Estimates, from a fitted model

For each compound: ML-estimated Debye θ [K]; ML-estimated melting point [K]
HfHg2 = 190, 1288
P6_3/mmc Mn2.67Nb0.33 = 430, 1611
CuRh2Se3.8Te0.2 = 190, 1210
CsYS2 = 270, 1880
BaZrSnS4 = 250, 1391
SiAg2Se3 = 180, 934
BaAg2SnS2Se2 = 170, 1123
Er11Ni4In9 = 240, 1382
NiSeCl = 240, 960
YGeRe2C = 300, 2107
Mn2.66Rh4.95Pd0.05B2 = 360, 1654
W2AlB2 = 530, 2362
Mo0.96Re0.04 = 450, 2782
Sr1.3Ba0.7CoO2Cu2S2 = 270, 1469
Ni24Ir76 = 380, 2073
BaCu1.96Na0.04SnSe4 = 210, 1112
Y3NiB7 = 700, 2290
PrAg3Si = 250, 1319
La2Mg2P3NO3 = 390, 1629
TiRhB = 510, 2054
EuGe2Se4 = 190, 1045
BaSi3 = 340, 1277
TbFePO = 380, 1923
Ce0.0769Fe0.4077Ga0.4896Ti0.0258 = 360, 1339